Task: estimate the ML-r²SCAN result for amorphous Hf33.3Si1.4O57.5N7.8 (remark: a learned potential made the glass).
Answer: low-frequency dielectric constant 20.0

Task: estimate the ML-r²SCAN result for hexagonal Ga3Nb5 (space group P6_3/mcm, hexagonal).
Answer: formation energy -0.36 eV per atom

Q: What does ML-r²SCAN give for monoclinic CrIrSe4 (space group P2_1/c, monoclinic)?
A: The bulk modulus B0 is 106 GPa.

Q: What does ML-r2SCAN+rVV10 with HSE06 band edges give for B6O (10-11) contacted by AlB2-type YSi2 (10-10) (remark: this method failed a lab check)?
A: The Ec − EF at the interface is 1.17 eV.

Task: estimate the ML-r2SCAN+rVV10 with HSE06 band edges result for Er2O2Se (0001)/CuGaS2 (101) (remark: 4f levels left out).
Answer: valence band step from the substrate to the film 0.18 eV

Q: What does ML-r²SCAN give for triclinic AsO10Ta3 (space group P1, triclinic) (temperature: 300)?
A: The isotopically pure average lattice thermal conductivity at room temperature (r2SCAN, BTE) is 6.6 W/m·K.

Q: What does ML-r²SCAN give for tetragonal HfO12Pb2Zr3 (space group I-4, tetragonal) (temperature: 300 K)?
A: The lattice thermal conductivity κl in the absence of isotopic disorder is 1.96 W/m·K.

Task: estimate the ML-r2SCAN+rVV10 result for Bi2OS2 (001) deposited on TlCl (100) (remark: this method failed a lab check).
Answer: work of separation 0.28 J m-2

Q: What does ML-HSE06 give for nitrogen substituting for oxygen in cubic ordered Mg0.25Cd0.75O (space group P-43m, cubic) (remark: further charges may be stable)?
A: The acceptor level (0/-) above Ev is 1.81 eV.

Q: What does ML-r²SCAN give for orthorhombic AlInO4Zn (space group Imma, orthorhombic)?
A: The mean linear CTE at room temperature is 6.4 ppm/K.

Task: estimate the ML-r2SCAN with HSE06's shift result for amorphous zirconium-arsenic-sulfur (35 at.% Zr, 11 at.% As and 54 at.% S) (remark: a learned potential made the glass; this method failed a lab check).
Answer: predicted optical band gap Eg from the Tauc plot 2.28 eV

Task: estimate the ML-r2SCAN+U result for rhombohedral LaO3Ti (space group R-3c, rhombohedral).
Answer: predicted VBM–CBM gap 1.04 eV